Learned estimates of DFT results for possibly hypothetical materials (not first-principles results):

In0.6875Al0.0625Ga0.25As/AlxGa1−xSb (x = 0.8125) heterojunction on AlAs0.125Sb0.875(001) / ML-HSE06 + SOC (remark: this method failed a lab check) / electron barrier from the first layer into the second 1.3 eV
GdTa3O9 (#2) / ML-r²SCAN+rVV10 / bulk modulus 151 GPa
barium tungsten oxide (#141), (110)-oriented surface, from the bulk band edges / ML-HSE06 / ionization potential 8.5 eV
YScO3/LaGaxSc1−xO3 (x = 0.75) heterojunction on LaScO3(001) / an ML model of a dielectric-dependent hybrid + SOC (remark: this method failed a lab check) / electron barrier from the first layer into the second -0.2 eV